cubic Co4MnTa (F-43m) by ML-r2SCAN → predicted band gap 0.00 eV
orthorhombic C6H5AgN2S (P2_12_12_1), (011)-oriented surface, from the bulk band edges by ML-HSE06 → ionization energy 5.84 eV
tetragonal Ga2Cu3Y2 (P-4), (100)-oriented surface by ML-r2SCAN → WF 3.49 eV
tetragonal nickel(II) sulfide (P4_2/mmc), Ni–S antisite pair, charge: 0 by ML-r2SCAN → defect formation energy E_form of a closely spaced antisite pair 4.97 eV
Co6Ge2B (Amm2), (011) surface by ML-r2SCAN → O adsorption energy (r2SCAN) -0.25 eV
monoclinic Ga2Ca3As4 (C2/c) by ML-r2SCAN → shear modulus of elasticity 30.8 GPa
cubic In4Na12K4GeTe12 (I23), (100)-oriented surface by ML-r2SCAN → ionization energy 3.84 eV
trigonal TbPbF5 (P3m1) by ML-HSE06 (remark: 4f levels left out) → predicted band gap 6.46 eV